Note: every value here is a machine-learned estimate of the named method's result; none was calculated or measured. Some random noise has been added.

For the Ir(001)/ruthenium diboride-type RuB2(110) interface after the addition of H at 3/4 monolayer coverage (remark: not checked against measurements), we find the surrogate r2SCAN relaxed adhesion energy (work per area to split the interface, minimized over which surface keeps the impurity) to be about 2.55 J/m2.
Based on surrogate HSE06, the binding energy (positive if they attract) (between neutral defects) for Si on O's site next to interstitial Mo in monoclinic ZrO2 (P21/c) is estimated at 2.0 eV.
Evaluating the attachment energy (one extra neutral interstitial joining a neutral cluster, positive if bound) for an interstitial W atom bound to the InV cluster in elemental silicon (Si) with surrogate HSE06 gives about 2.24 eV.
For an extra Ta atom between lattice sites at the Ge(110) face beneath a layer of Ca2In (relaxed from COD 7222694) (remark: an idealized interface), surrogate r2SCAN gives the best-site segregation energy (interface minus semiconductor interior) as -1.3 eV.
The surrogate HSE06 pair binding energy for neutral defects (energy released on pairing) for P on W's site next to Te on S's site in 2H-WS2 (P63/mmc) is 0.51 eV.
For a system consisting of a Cu interstitial defect complexed with a substitutional Al impurity (Cu_{i}–Al_{Ge}) in diamond-cubic germanium (Fd-3m, No. 227), the surrogate HSE06 binding energy (positive if they attract) (between neutral defects) is 1.4 eV.
Density functional theory with surrogate r2SCAN puts the separation energy per unit area (after relaxation, impurity kept on the side that minimizes the energy) for Sb(0001) bonded to Fe2P-type Pd2Si(11-21) with 12.2 atoms/nm² of B in between (remark: not checked against measurements) at 0.4 J/m2.
[surrogate r2SCAN] The interfacial segregation energy for a single Au interstitial at the interface between Pd and Si(110) (remark: an idealized interface) is -3.36 eV.
We consider the Cu3Au(111)/rutile-type IrO2(101) interface after the addition of 8.2 atoms/nm² of H (remark: not checked against measurements), for which the surrogate r2SCAN impurity-modified work of separation is 1.4 J/m2.
